# Neural-network predictions for known or invented materials

Compound; Symmetry; Method; Poisson's coefficient ν
ZrOS (zirconium oxide sulfide); P4/nmm; ML-r2SCAN; 0.276
Hf2C; Pnnm; ML-r2SCAN; 0.247
CrTi3S6; P6_322; ML-r2SCAN; 0.168
Ba2PtIn3; Pmm2; ML-r2SCAN; 0.317